README: all listed values are machine-learned estimates of what the stated method would give and should not be cited as calculations or measurements. Some random noise has been added.

For the total neutral-cluster binding energy of a monovacancy with two B and one N substituted in its first shell in Ge (Fd-3m), ML-HSE06 yields 1.7 eV.
Turning to a defect pair in SiGe, ordered as zinc blende (the real alloy is random) with the W-on-Si substitution next to the Br_Si substitutional defect (remark: all defects neutral), the ML-HSE06 pair binding energy amounts to 1.8 eV.
Question: For a pair of adjacent defects in Si comprising a single Sb atom replacing Si and substitutional Pd (remark: all defects neutral), what is the pair binding energy in ML-HSE06? Answer: 1.6 eV.
Note that the ML-HSE06 total vacancy-dopant binding energy for a cluster of three Be and one Te substituted next to a vacancy in germanium (remark: all defects neutral) is 4.5 eV.
ML-HSE06 predicts the neutral complex binding energy for an interstitial Cl atom as a nearest neighbour of Mn on a host lattice site in Si to be 0.8 eV.
